# Values estimated by a neural network for possibly hypothetical materials (not first-principles results)

We ran ML-r²SCAN+rVV10 on Im-3m Mo(111) on P6/mmm YSi2(10-10) (remark: this method failed a lab check) and found that its work of separation is 4.2 J/m².
We ran ML-r²SCAN+rVV10 on P41212 Ti5Si4(001) on P4/mbm YB4(001) (remark: this method failed a lab check) and found that its work of separation is 4.0 J/m².